Output of a DFT surrogate for materials that may not exist.

When Mn2Ru3V3 [Pmma] is calculated with ML-r²SCAN, the transverse wave speed cT is 3.42 km/s.